Approximate values: calculated results with some random noise added.

Based on approximate r²SCAN, the segregation energy at the deepest site for Mo in W at 800 K is estimated at -0.3 eV.
For the segregation energy at the deepest site of Cu solute in Ti at 450 K, approximate r²SCAN yields about -0.59 eV.
The table lists the approximate r²SCAN segregation energy at the deepest site for Si solute in Au at 750 K as -0.85 eV.
For reference, the approximate r²SCAN segregation energy at the deepest site for Sc in Ag at 550 K is 0.01 eV.
